Estimated by a model fitted to DFT

A complex of B on the Al site and Na substituting for Al in corundum (Al2O3) was studied in surrogate HSE06 (remark: shallow levels aren't counted), where its position of the +1/0 level above the VBM equals 0.77 eV.
Within ML-HSE06, one Pt atom in place of a host Si atom adjacent to Mn at an interstitial site in diamond cubic Si (Fd-3m) (remark: shallow levels aren't counted) is found to have a transition level above valence band (+1/0) of 0.67 eV.
Within ML-estimated HSE06, the Ni interstitial as a nearest neighbour of interstitial F in monoclinic HfO2 (P21/c) (remark: shallow levels aren't counted) is found to have a E(+2/+1) − E_VBM of 1.23 eV.
Within surrogate HSE06, Li in place of one Ga atom next to Ti on the Ga site in wurtzite GaN (remark: shallow levels aren't counted) is found to have a 0/-1 ionization level above the VBM of 0.71 eV.
The V_Mg-Cu_i pair in periclase (MgO) was studied in ML-predicted HSE06 (remark: shallow levels aren't counted), where its ε(+1/0) referenced to the valence band edge equals 1.03 eV.
The Fe_Ga-Ti_Ga complex in β-Ga2O3 was studied in estimated HSE06 (remark: shallow levels aren't counted), where its position of the +2/+1 level above the VBM equals 0.35 eV.
Niobium replacing an yttrium atom beside aluminum at an yttrium site in cubic Y2O3 (Ia-3) was studied in estimated HSE06 (remark: shallow levels aren't counted), where its thermodynamic charge transition level (+2/+1) from the valence band equals 3.63 eV.
Within estimated HSE06, the nearest-neighbour pair of substitutional Sc on the Al site and substitutional Lu on the Al site in wurtzite AlN (P63mc) (remark: shallow levels aren't counted) is found to have a ε(0/-1) above the valence band maximum of 5.42 eV.
Within surrogate HSE06, a complex of a Cl_As substitution and substitutional hafnium on the boron sublattice in zinc-blende BAs (remark: shallow levels aren't counted) is found to have a thermodynamic charge transition level (+3/+2) from the valence band of 0.06 eV.
Within ML-HSE06, Sn on Ca's site next to interstitial Be in CaF2 (Fm-3m) (remark: shallow levels aren't counted) is found to have a transition level above valence band (+4/+2) of 4.26 eV.
Cd on Ga's site next to Y on In's site in crystalline InGaZnO4, with Ga and Zn ordered in rows was studied in estimated HSE06 (remark: shallow levels aren't counted), where its thermodynamic +1/0 level above the valence band equals 0.17 eV.
The N_O-W_Zr complex in monoclinic ZrO2 was studied in surrogate HSE06 (remark: shallow levels aren't counted), where its location of ε(0/-1) above the valence band edge equals 4.05 eV.
Within estimated HSE06, substitutional As on the Mo sublattice next to B at a Mo site in 2H-MoS2 (P63/mmc) (remark: shallow levels aren't counted) is found to have a transition level above valence band (-1/-2) of 0.69 eV.
Mg substituting for Si as a nearest neighbour of B at a site normally held by C in 4H-SiC (P63mc) was studied in surrogate HSE06 (remark: shallow levels aren't counted), where its transition level above valence band (-1/-2) equals 1.76 eV.
Within ML-predicted HSE06, B on N's site next to interstitial Ni in c-BN (remark: shallow levels aren't counted) is found to have a location of ε(+2/+1) above the valence band edge of 0.68 eV.